## AgNbO3/CaGe0.5Sn0.5O3 heterojunction, (001) orientation, at the in-plane lattice constant of NdScO3
an ML model of a dielectric-dependent hybrid with spin–orbit coupling results
remark: this method failed a lab check
electron barrier from the first layer into the second: 0.7 eV

## PbZr0.75Sn0.25O3/La0.5Y0.5ScO3 on LaScO3(001)
an ML model of a dielectric-dependent hybrid with spin–orbit coupling results
remark: this method failed a lab check
electron barrier from the first layer into the second: 2.2 eV

## β-In0.25Al0.75GaO3/β-AlGaO3 heterojunction, (001) orientation, at the in-plane lattice constant of β-Al0.75Ga1.25O3
an ML model of a dielectric-dependent hybrid with spin–orbit coupling results
remark: this method failed a lab check
electron barrier from the first layer into the second: 0.5 eV

## LaLuO3/PbTi0.25Hf0.75O3 heterojunction, (001) orientation, at the in-plane lattice constant of SrTiO3
an ML model of a dielectric-dependent hybrid with spin–orbit coupling results
remark: this method failed a lab check
electron barrier from the first layer into the second: -3.1 eV

## SrTi0.5Zr0.5O3/Sr0.5Ba0.5ZrO3 heterojunction, (001) orientation, at the in-plane lattice constant of SrZrO3
an ML model of a dielectric-dependent hybrid with spin–orbit coupling results
remark: this method failed a lab check
electron barrier from the first layer into the second: 0.8 eV

## β-Ga2O3/β-Ga0.5Al1.5O3 heterojunction, (001) orientation, at the in-plane lattice constant of β-Ga2O3
an ML model of a dielectric-dependent hybrid with spin–orbit coupling results
remark: this method failed a lab check
electron barrier from the first layer into the second: 1.3 eV

## β-Al0.75In0.25GaO3/β-Al0.75Ga1.25O3 on β-Al1.5Ga0.5O3(−201)
an ML model of a dielectric-dependent hybrid with spin–orbit coupling results
remark: this method failed a lab check
electron barrier from the first layer into the second: 0.2 eV

## BaSnO3/CaSnO3 heterojunction, (001) orientation, at the in-plane lattice constant of KTa0.25Nb0.75O3
an ML model of a dielectric-dependent hybrid with spin–orbit coupling results
remark: this method failed a lab check
electron barrier from the first layer into the second: 1.0 eV

## Sr0.5Pb0.5TiO3/NaNbO3 on KTaO3(001)
an ML model of a dielectric-dependent hybrid with spin–orbit coupling results
remark: this method failed a lab check
electron barrier from the first layer into the second: -0.4 eV

## BiLuO3/SrSnO3 on K0.5Ag0.5Ta0.75Sb0.25O3(001)
an ML model of a dielectric-dependent hybrid with spin–orbit coupling results
remark: this method failed a lab check
electron barrier from the first layer into the second: -0.9 eV

## β-Al0.25In0.5Ga1.25O3/β-In0.5Al0.5GaO3 heterojunction, (−201) orientation, at the in-plane lattice constant of β-Al0.5Ga1.5O3
an ML model of a dielectric-dependent hybrid with spin–orbit coupling results
remark: this method failed a lab check
electron barrier from the first layer into the second: 0.1 eV

## β-Al0.75In0.5Ga0.75O3/β-Ga1.5Sc0.5O3 heterojunction, (010) orientation, at the in-plane lattice constant of β-Al0.75In0.5Ga0.75O3
an ML model of a dielectric-dependent hybrid with spin–orbit coupling results
remark: this method failed a lab check
electron barrier from the first layer into the second: 0.5 eV